# Learned estimates of DFT results for known or invented materials

## TbKTe₂ in R3̄m
ML-r2SCAN+rVV10 and r2SCAN results
strongest infrared line: 114 cm-1

## In₃AgMg₁₂ in P4/mmm
ML-r2SCAN meta-GGA results
Poisson ratio: 0.288

## Cu₂In₉Sc₃Mg₃₆ in P4̄2c
ML-r2SCAN meta-GGA results
reflectance (450 nm): 76.6 %

## NaZn4Cd4GaF20 in Cmmm
ML-r2SCAN shifted to the HSE06 gap results
birefringence at 589 nm: 0.0075

## PaLaRbKO₆ in P1
ML-r2SCAN+SOC results
r2SCAN gap with the coupling: 2.19 eV

## CuMn₇ in Fm3̄m
ML-r2SCAN meta-GGA results
interband ε2 (2 eV): 14.7

## Co₃NaSbO₆ in R3̄c
ML-r2SCAN and HSE06 results
strongest infrared line: 480 cm-1

## Cr₂GeO₆ in P4₂/mnm
ML-r2SCAN+U results
rms Fermi velocity: 1.47 ×10⁵ m/s

## CuLaSe₂ in P2₁/c, hafnium atom occupying a copper lattice site (Hf_Cu)
ML-HSE06 hybrid DFT results
remark: further charges may be stable
transition level below conduction band (+1/0): 0.18 eV

## Tl₂CaO₂ in I4₁/amd
ML-r2SCAN meta-GGA results
electron density of states mass: 0.73 m_e

## Au₁₀AgAl₂La₂ in P1̄
ML-r2SCAN meta-GGA results
resistivity times mean free path along worst axis: 25.1 ×10⁻¹⁶ Ω m²

## CuFe₃Ta₂ in P6₃/mmc
ML-r2SCAN meta-GGA results
spin polarisation of current: 9 %

## Ta₂C (0001) [P3̄m1]/GeAsSe (001) [Pnna] stack
ML-r2SCAN+rVV10 results
shortest distance across: 2.51 Å

## CrInAsSe4O2 in P-1
ML-r2SCAN+U results
distance to the next valence band of its spin: 0.105 eV

## Nd₂CaO₄ in Pnma
ML-r2SCAN meta-GGA results
highest longitudinal phonon frequency at gamma: 611 cm-1

## Cs3Ba2Cl8 in P-1
ML-r2SCAN+rVV10 shifted to the HSE06 gap results
efficiency of an ideal solar cell 0.5 μm thick by direct absorption: 3.4 %